Y7Cu16GaO32 (P1, No. 1) by ML-r2SCAN+U → estimated band gap 0.35 eV
CuTi4V7O28 (P1), (100) surface by ML-RPBE → adsorption energy of atomic sulfur at the GGA-RPBE level 0.58 eV
NaBSe2 (Pna21), (110) surface by ML-r2SCAN+rVV10 → surface energy γ 0.35 J/m²
Na2ZrMo3O12 (C2/c, No. 15) by ML-DFT-r2SCAN → effective mass of holes 5.6 mₑ
Ba2Pb (Pnma, No. 62) by ML-DFT-r2SCAN → modulus of rigidity (G) 11.2 GPa
MgPd6AlB (P4/n, No. 85) by ML-DFT-r2SCAN → ΔE_f -0.58 eV per atom
CaCdTi2O6 (R-3, No. 148) by ML-DFT-HSE06 → ΔE_f -2.83 eV per atom
Ga(010)/1L-α-In2Se3 (tetrahedral In down) junction by ML-r2SCAN+rVV10 → unrelaxed work of separation W_sep 0.47 J/m²